Estimates for ideal, clean interfaces

Sr(001) bonded to Ni2Si(101) was studied in ML-estimated r²SCAN+rVV10 (remark: this method has passed no lab check, and failed one on pairs that react), where its work of separation equals 2.1 J/m².

Ti2AlN(0001) (P6_3/mmc) on top of PaIr3(110) (Pm-3m) was studied in ML-estimated r²SCAN+rVV10, where its work of separation equals 5.75 J/m².

Within ML-estimated r²SCAN+rVV10, R-3m Bi(01-12) on Fm-3m Pb(100) is found to have a work of separation of 0.77 J/m².

Fm-3m CsH(110) on I4mm BaSrTi2O6(100) [perovskite (110)] was studied in ML-estimated r²SCAN+rVV10, where its work of separation equals 0.89 J/m².

BiO2(100) (C2/c) on top of CdCN2(01-12) (R-3m) was studied in ML-estimated r²SCAN+rVV10, where its work of separation equals 0.46 J/m².

Within ML-estimated r²SCAN+rVV10, Fe(110) bonded to TiO2-terminated BaTiO3(001) (remark: this method failed a lab check: a work of adhesion's change between two substrates) is found to have a work of separation of 2.1 J/m².

P63/mcm Zr5Si3(10-10) on I4/mmm Pt2Si(112) was studied in ML-estimated r²SCAN+rVV10, where its work of separation equals 4.02 J/m².

Within ML-estimated r²SCAN+rVV10, In(101) bonded to rutile-type GeO2(101) (remark: this method failed a lab check: a work of adhesion's change between two substrates) is found to have a work of separation of 1.26 J/m².

Al(111) (Fm-3m) on top of TlInTe2(100) (I4/mcm) was studied in ML-estimated r²SCAN+rVV10 (remark: this method failed a lab check: work of separation), where its work of separation equals 0.38 J/m².

Cr3C2(001) (Pnma) on top of GeS(100) (Pnma) was studied in ML-estimated r²SCAN+rVV10 (remark: this method failed a lab check: work of separation), where its work of separation equals 2.43 J/m².

Within ML-estimated r²SCAN+rVV10, Fdd2 Y3Ge5(001) on Im-3m Ir3Ge7(100) is found to have a work of separation of 1.95 J/m².

Within ML-estimated r²SCAN+rVV10, Ti(0001) on C(110) (diamond structure) (remark: this method failed its lab check) is found to have a work of separation of 6.44 J/m².